BiS7Sr4 (P21, monoclinic)
functional: ML-r²SCAN
electron effective mass m*: 2.62 m_0

C12H10MgO5S (C2/c, monoclinic)
functional: ML-r2SCAN+rVV10
electron effective mass m*: 4.7 m_0

Bi3O12RuW2 (P1, triclinic)
functional: ML-r2SCAN+rVV10
electron effective mass m*: 2.02 m_0

Br8Na2Tl (C2/m, monoclinic)
functional: ML-r2SCAN+U+rVV10
electron effective mass m*: 1.55 m_0

In2MgS6Tl2 (P-1, triclinic)
functional: ML-r²SCAN
electron effective mass m*: 0.51 m_0

SrBiO2(NO3) (Cm)
functional: ML-r²SCAN
electron effective mass m*: 3.1 m_0

Na4LiReO6 (C2/m)
functional: ML-r²SCAN
electron effective mass m*: 2.13 m_0

B5H11 (pentaborane(11)) (P21/c, monoclinic)
functional: ML-r²SCAN
electron effective mass m*: 2.36 m_0

H2NO3RbTe (P21/c, monoclinic)
functional: ML-r²SCAN
electron effective mass m*: 0.78 m_0

CaPaRb2S4 (P2/m, monoclinic)
functional: ML-r2SCAN+rVV10
electron effective mass m*: 2.76 m_0

perovskite O3RhTb
functional: ML-r²SCAN
electron effective mass m*: 2.39 m_0

CoF4Tl2 (I4/mmm, tetragonal)
functional: ML-r²SCAN
electron effective mass m*: 0.63 m_0